Surrogate-model predictions

formula; space group; system; method; remark; result
theta-Al2O3; -; Ga–Sr complex (GaAl–SrAl); ML-DFT-HSE06; shallow levels aren't counted; E_c − ε(0/-1) 5.36 eV
AlN; -; O–Na complex (O_N–Na_i); estimated DFT-HSE06; shallow levels aren't counted; E_c − ε(+2/0) 1.49 eV
o-HfO2; Pca2_1; P–Cu complex (P_O–Cu_i); surrogate DFT-HSE06; shallow levels aren't counted; E_c − ε(-2/-4) 0.04 eV